Task: estimate the ML-r2SCAN result for V₂Ni₂Au (Cmmm).
Answer: unscreened plasma frequency 3.60 eV